Estimated by a model fitted to DFT

Cmcm CaAg(001) on Cmce Ga(100) | ML-predicted r²SCAN+rVV10 | W_sep: 1.78 J/m^2